Approximate values from a learned model for possibly hypothetical materials (not first-principles results):

| Formula | Symmetry | Method | Effective mass (holes) [m_e] |
|---|---|---|---|
| CuSe2O6F2 | #2 | ML-r2SCAN+rVV10 | 10.9 |
| Ba2Sr2BeO5 | #71 | ML-DFT (r2SCAN) | 1.70 |
| AgP2 (silver diphosphide) | #61 | ML-DFT (r2SCAN) | 0.49 |
| Ba8MgBi2Te4S2 | #5 | ML-r2SCAN+rVV10 | 1.02 |
| GdScTeO6 | P321 | ML-DFT (r2SCAN) | 8.5 |
| P24H28Pt2 | P-1 | ML-r2SCAN+rVV10 | 2.41 |
| Bi2CaTiO6 | #54 | ML-DFT (r2SCAN) | 2.50 |
| C3H3CuN2 | #14 | ML-r2SCAN+rVV10 | 3.6 |